Ba4GeN4(010) (space group P2_1/c)
functional: ML-r²SCAN
γ_surf: 0.54 J/m²

RbBa2GeO4F(101) (space group I4/mcm)
functional: ML-r²SCAN
γ_surf: 0.66 J/m²

Na3RhPd2Zn3 intermetallic (space group P-62m), (11-21) surface plane
functional: ML-r²SCAN
γ_surf: 0.76 J/m²

Rb4K4Pt (space group I4/m), (121) surface
functional: ML-r²SCAN
γ_surf: 0.10 J/m²

Ba3HfSe5 (space group P63/mcm), (10-10) surface
functional: ML-r2SCAN+D4
γ_surf: 0.47 J/m²

Hf6Fe5Ni intermetallic (space group Immm), (011) surface plane
functional: ML-r²SCAN
γ_surf: 2.37 J/m²

NpN (space group R-3m), (10-17) surface
functional: ML-r2SCAN+rVV10
γ_surf: 1.83 J/m²

La6Y3Mn8Al10Bi8(010) (space group Cm)
functional: ML-r²SCAN
γ_surf: 0.98 J/m²